Machine-learning estimates, not calculations

Fm-3m CrN(100) on Cmce KO(010) by ML-estimated r2SCAN+rVV10 -> work of separation 0.6 J/m²
film of P-6m2 WC (10-11) on Pnma Ni2Ge (100) by ML-estimated r2SCAN+rVV10 -> work of separation 4.18 J/m²